Compound & Space group & Method & Static k value \\
\hline
Ac$_{2}$MgO$_{6}$Zr & P2$_{1}$/c & ML-DFT-HSE06 & 28.3 \\
F$_{5}$KSn & C2/c & ML-PBEsol+U & 5.53 \\
Al$_{5}$C$_{3}$N & P6$_{3}$/mmc & ML-r²SCANh & 17.7 \\
Ag$_{8}$CeO$_{12}$Zr$_{3}$ & I4/mmm & ML-DFT-r2SCAN & 22.1 \\
BrF$_{2}$O$_{2}$Tl & Pca2$_{1}$ & ML-DFT-r2SCAN & 10.9 \\
Ba$_{2}$Cl$_{2}$O$_{2}$Zn & C2/m & ML-HSEsol & 11.1 \\
GdO$_{24}$Pr$_{5}$Sn$_{2}$Te$_{6}$ & P$\bar{1}$ & ML-r²SCAN+U and HSE06 & 16.4 \\
Fe$_{2}$K$_{4}$O$_{5}$ & P2$_{1}$/c & ML-r²SCAN+U and HSE06 & 8.9 \\
Zn$_{2}$GeO$_{4}$ (zinc germanate) & Pnma & ML-DFT-r2SCAN & 6.9 \\
AlCuTe$_{4}$Zn$_{2}$ & I$\bar{4}$2m & ML-r²SCAN and r²SCAN+rVV10 & 10.2 \\
MgAgBF6 & P42nm & ML-DFT-r2SCAN & 5.14 \\
Na3Mn2PaO6 & C2/m & ML-r²SCAN+U and HSE06 & 13.7 \\